Estimates for ideal, clean interfaces

## PdGa(100) (P2_13)/Pt2Ge(10-10) (P-62m)
estimated r2SCAN+rVV10 results
interfacial work of separation: 2.89 J/m^2

## P6/mmm LaGa2(10-11) on R-3m Bi2Te2Se(0001)
estimated r2SCAN+rVV10 results
remark: this method failed a lab check: work of separation
interfacial work of separation: 0.67 J/m^2

## SrZnO2(100) (Pnma)/ZrSe2(0001) (P-3m1)
estimated r2SCAN+rVV10 results
interfacial work of separation: 0.33 J/m^2

## P4/mmm CoPt(001) on P63/mmc Ti2AlN(10-10)
estimated r2SCAN+rVV10 results
interfacial work of separation: 3.07 J/m^2